Rough figures, taken from calculations and perturbed at random

Within approximate HSE06, the (Al_Si–V_Si) defect complex in 4H-SiC [P63mc, No. 186] (remark: Al_Si–v_Si(-1) can rearrange into a lower defect; Al_Si–v_Si can rearrange into a lower defect; v_Si can rearrange into a lower defect) is found to have a complex binding energy (Fermi level in the middle of the gap, > 0 is attractive) of -0.39 eV.
Within approximate HSE06, Mg on Al's site next to Si on Al's site in α-Al2O3 [R-3c] is found to have a complex binding energy (neutral pair from neutral constituents, > 0 is attractive) of 7.69 eV.
In on Si's site next to interstitial Ni in diamond cubic Si [Fd-3m] was studied in approximate HSE06, where its complex binding energy (neutral pair from neutral constituents, > 0 is attractive) equals 0.09 eV.
N on O's site next to W on In's site in InGaZnO4 [P2/m] (an ordered alloy) was studied in approximate HSE06, where its complex binding energy (neutral pair from neutral constituents, > 0 is attractive) equals 1.76 eV.
Within approximate HSE06, S on As's site next to Si on In's site in CuAu-I ordered InGaAs2 [P-4m2] (an ordered alloy) is found to have a complex binding energy (neutral pair from neutral constituents, > 0 is attractive) of -0.98 eV.
O on N's site next to a vacancy of B in h-BN [P63/mmc] was studied in approximate HSE06 (remark: v_B can rearrange into a lower defect), where its complex binding energy (neutral pair from neutral constituents, > 0 is attractive) equals 6.11 eV.
Within approximate HSE06, the (Ba_Hf–Ca_Hf) defect complex in monoclinic HfO2 [P21/c, No. 14] (remark: the host may rearrange around Ba_Hf–Ca_Hf(0); the host may rearrange around Ba_Hf(0); the host may rearrange around Ca_Hf(0)) is found to have a complex binding energy (Ba_Hf^× + Ca_Hf^× -> (Ba_Hf-Ca_Hf)^×, > 0 is attractive) of 1.87 eV.
Within approximate HSE06, the (F_O–N_O) defect complex in alpha-quartz SiO2 [P3221, No. 154] (remark: F_O–N_O(0) has rearranged away from the named sites) is found to have a complex binding energy (F_O^• + N_O′ -> (F_O-N_O)^×, > 0 is attractive) of 3.69 eV.
Within approximate HSE06, the (As_Ge–Sb_Ge) defect complex in diamond-cubic Ge is found to have a complex binding energy (As_Ge^• + Sb_Ge^• + 2 e⁻ -> (As_Ge-Sb_Ge)^×, > 0 is attractive) of 0.07 eV.
The (H_i–H_i) defect complex in zinc-blende InP was studied in approximate HSE06, where its complex binding energy (H_i^• + H_i^• -> (H_i-H_i)^••, > 0 is attractive) equals -0.63 eV.
Within approximate HSE06, the (Sr_Zr–Ta_Zr) defect complex in monoclinic ZrO2 (remark: the host may rearrange around Sr_Zr–Ta_Zr(+1); the host may rearrange around Sr_Zr(+2)) is found to have a complex binding energy (Fermi level at the host's own trapped hole's level, > 0 is attractive) of -0.55 eV.
The (Si_Ge–V_Ge) defect complex in tetragonal GeO2 was studied in approximate HSE06 (remark: Si_Ge–v_Ge(+2) can rearrange into a lower defect; Si_Ge–v_Ge can rearrange into a lower defect; v_Ge(0) can rearrange into a lower defect; the host may rearrange around v_Ge(0); v_Ge can rearrange into a lower defect), where its complex binding energy (Si_Ge^× + V_Ge^× + 2 h⁺ -> (Si_Ge-V_Ge)^••, > 0 is attractive) equals 0.12 eV.
P on Si's site next to P on Si's site in β-Si3N4 [P63/m] was studied in approximate HSE06 (remark: P_Si–P_Si(-6) may not be converged; some electrons of P_Si–P_Si(-6) may be the host's own; some electrons of P_Si(-3) may be the host's own), where its complex binding energy (Fermi level at the conduction band minimum, > 0 is attractive) equals -1.74 eV.
The (H_i–O_i) defect complex in HfZrO4 [Pc, No. 7] (alloy with ordered site occupancy) was studied in approximate HSE06, where its complex binding energy (H_i^• + O_i′′ -> (H_i-O_i)′, > 0 is attractive) equals 0.97 eV.
The (O_As–Te_As) defect complex in zinc-blende AlAs was studied in approximate HSE06 (remark: the host may rearrange around O_As–Te_As(0)), where its complex binding energy (neutral pair from neutral constituents, > 0 is attractive) equals 1.08 eV.
Cl on O's site next to Fe on Ga's site in β-Ga2O3 [C2/m] was studied in approximate HSE06, where its complex binding energy (Cl_O^• + Fe_Ga′ -> (Cl_O-Fe_Ga)^×, > 0 is attractive) equals 0.97 eV.
Within approximate HSE06, the (Al_Ga–Sn_Ga) defect complex in wurtzite GaN is found to have a complex binding energy (Al_Ga^× + Sn_Ga^• -> (Al_Ga-Sn_Ga)^•, > 0 is attractive) of -0.3 eV.
Mo on In's site next to Zn on In's site in bixbyite In2O3 [Ia-3] was studied in approximate HSE06, where its complex binding energy (Fermi level at the conduction band minimum, > 0 is attractive) equals 0.61 eV.
A vacancy of O next to a vacancy of O in HfSiO4 [I41/amd] was studied in approximate HSE06, where its complex binding energy (V_O′′ + V_O^× -> (V_O-V_O)′′, > 0 is attractive) equals 1.21 eV.
The (Ga_Sn–Zn_Sn) defect complex in tetragonal rutile SnO2 was studied in approximate HSE06 (remark: the host may rearrange around Ga_Sn–Zn_Sn(-1)), where its complex binding energy (Fermi level in the middle of the gap, > 0 is attractive) equals -0.02 eV.